SnS2(0001) on top of tetragonal GeO2(100) was studied in ML-r2SCAN+rVV10 with HSE06 band edges, where its valence band offset of SnS2 with respect to GeO2 equals 2.28 eV.
Si(111) on top of CuGaSe2(110), fit 2 was studied in ML-r2SCAN+rVV10 with HSE06 band edges, where its valence band offset of Si with respect to CuGaSe2 equals 0.45 eV.
Within ML-r2SCAN+rVV10 with HSE06 band edges, SrGa4O7(100) on top of TiS2(0001) is found to have a valence band offset of SrGa4O7 with respect to TiS2 of -1.37 eV.
Within ML-r2SCAN+rVV10 with HSE06 band edges, SrZnF4(101) on top of SnO2(100) is found to have a valence band offset of SrZnF4 with respect to SnO2 of -1.40 eV.
Ca2SnO4(101) on top of Cu2MgSiS4(010) was studied in ML-r2SCAN+rVV10 with HSE06 band edges, where its valence band offset of Ca2SnO4 with respect to Cu2MgSiS4 equals -1.76 eV.
RbLaSe2(0001) on top of tetragonal BaTiO3(100) was studied in ML-r2SCAN+rVV10 with HSE06 band edges, where its valence band offset of RbLaSe2 with respect to BaTiO3 equals 3.04 eV.
MgF2(110) on top of CdCl2(0001) was studied in ML-r2SCAN+rVV10 with HSE06 band edges, where its valence band offset of MgF2 with respect to CdCl2 equals -2.65 eV.
F-43m ZnSe(110) on R-3m NaHoS2(10-14) was studied in ML-r2SCAN+rVV10 with HSE06 band edges (remark: 4f levels left out), where its valence band offset of ZnSe with respect to NaHoS2 equals 0.75 eV.
Within ML-r2SCAN+rVV10 with HSE06 band edges, Y3GaO6(110) on top of MgGeN2(100) is found to have a valence band offset of Y3GaO6 with respect to MgGeN2 of -1.23 eV.
LiI(100) on top of Ta3N5(110) was studied in ML-r2SCAN+rVV10 with HSE06 band edges, where its valence band offset of LiI with respect to Ta3N5 equals 0.10 eV.
Within ML-r2SCAN+rVV10 with HSE06 band edges, Pm-3m Sr3BiN(110) on Fm-3m LaP(100) is found to have a valence band offset of Sr3BiN with respect to LaP of 0.56 eV.
Within ML-r2SCAN+rVV10 with HSE06 band edges, AuI(001) on top of CaMg2N2(0001) is found to have a valence band offset of AuI with respect to CaMg2N2 of -0.93 eV.
Within ML-r2SCAN+rVV10 with HSE06 band edges, Nd2O2S(0001) on top of ScAlN2(110) [wurtzite (10-10)] (remark: 4f levels left out) is found to have a valence band offset of Nd2O2S with respect to ScAlN2 of -0.49 eV.
Within ML-r2SCAN+rVV10 with HSE06 band edges, P-3m1 Mg3Sb2(10-11) on Fm-3m PbS(100), fit 2 is found to have a valence band offset of Mg3Sb2 with respect to PbS of 0.74 eV.
Within ML-r2SCAN+rVV10 with HSE06 band edges, KCl(100) on top of AlN(10-10) is found to have a valence band offset of KCl with respect to AlN of -2.23 eV.
ZnSnSb2(100) on top of tetragonal BaTiO3(110) was studied in ML-r2SCAN+rVV10 with HSE06 band edges, where its valence band offset of ZnSnSb2 with respect to BaTiO3 equals 3.20 eV.
Within ML-r2SCAN+rVV10 with HSE06 band edges, PrOBr(001) on top of AgAuF4(100) (remark: 4f levels left out) is found to have a valence band offset of PrOBr with respect to AgAuF4 of 0.29 eV.
Within ML-r2SCAN+rVV10 with HSE06 band edges, Cu2CdSnTe4(101) on top of RuSb2(101) is found to have a valence band offset of Cu2CdSnTe4 with respect to RuSb2 of -0.17 eV.
Within ML-r2SCAN+rVV10 with HSE06 band edges, B(10-11) on top of tetragonal HfO2(100) is found to have a valence band offset of B with respect to HfO2 of 4.17 eV.
Within ML-r2SCAN+rVV10 with HSE06 band edges, P41212 TeO2(101) on F-43m GaP(110) is found to have a valence band offset of TeO2 with respect to GaP of -1.90 eV.
trigonal SiO2(01-11) on top of CeO2(111) was studied in ML-r2SCAN+rVV10 with HSE06 band edges, where its valence band offset of SiO2 with respect to CeO2 equals -0.67 eV.
Within ML-r2SCAN+rVV10 with HSE06 band edges, Fd-3m Ca2Ta2O7(100) on R3m MoS2(0001) is found to have a valence band offset of Ca2Ta2O7 with respect to MoS2 of -0.15 eV.
P21/c SrBiO3(10-1) on P-4m2 AlInAs2(112) [zincblende (110)] was studied in ML-r2SCAN+rVV10 with HSE06 band edges, where its valence band offset of SrBiO3 with respect to AlInAs2 equals -0.62 eV.
Within ML-r2SCAN+rVV10 with HSE06 band edges, F-43m SiC(110) on F-43m ScNiSb(110) is found to have a valence band offset of SiC with respect to ScNiSb of -1.49 eV.